Estimates from a network trained on simulations for materials that may not exist

According to ML-r2SCAN and r2SCAN+rVV10, AgCF3O3Pt (R-3, #148) has a high-frequency dielectric constant ε_∞ of 3.80. According to ML-HSE06, the O_As defect in AsBi2Ca6P (P21/c, #14) (remark: further charges may be stable) has a transition level ε(0/-) measured from the VBM of 1.55 eV. According to ML-r2SCAN+rVV10, BaBrClOSr (C2/m, #12) has an estimated band gap of 3.89 eV. According to ML-r²SCAN, crystalline Zn3AlC4/amorphous zirconia (remark: a learned potential made the glass) has an ideal work of separation with unrelaxed surfaces of 2.39 J/m^2. According to ML-r²SCAN, Ge2MgP3SbZn (P1, #1) has a r2SCAN high-frequency relative permittivity of 11.0. At the ML-r2SCAN+rVV10 level, bilayer Ta2NiSe6 (remark: this method failed a lab check) shows a reversible work of separation per unit interface area of 0.336 J/m^2. At the ML-r²SCAN level, TlBa3N3 (P4/mmm) shows a formation energy per atom of -0.42 eV per atom. According to ML-HSE06, the (11-1) F4NiSr surface (P21/c, #14) (from the bulk band edges) has an ionization energy of 8.46 eV. At the ML-r²SCAN level, amorphous Sb80Ta12Mg8 oxynitride with 30% N (remark: a learned potential made the glass) shows an estimated bandgap with tail states of 2.10 eV. At the ML-r²SCAN level, (La,Ti)O_x-inserted amorphous SiO2/HfO2 (inserted cations: 75% La, 25% Ti) (remark: a learned potential made the glass; this method failed a lab check; the HfO2 is largely crystalline) shows a ΔV_T of -0.496 V. According to ML-HSE06, amorphous Al65As35 oxynitride with 33% N (remark: a learned potential made the glass) has an estimated bandgap with tail states of 3.70 eV. According to ML-r²SCAN, Li2Sb4O7 (C2/c) (at 300 K) has an isotope-pure lattice thermal conductivity (LTC) of 1.82 W m⁻¹ K⁻¹. At the ML-PBEsol level, La2NiP2 (P63/mmc) shows a modulus of elasticity in shear of 46.7 GPa. According to ML-LDA, the (10-14) C4Li surface (R-3m, #166) has a surface energy per unit area of 1.03 J/m^2. According to ML-r²SCAN, Ca4ZrTi3Si4O20 (P-1) has a CBM effective mass of 2.8 m₀. At the ML-r2SCAN+rVV10 level, Pnma IrSi(101) on P63/mmc Co(0001) (remark: this method failed a lab check) shows a work of separation (WoS) of 3.95 J/m^2.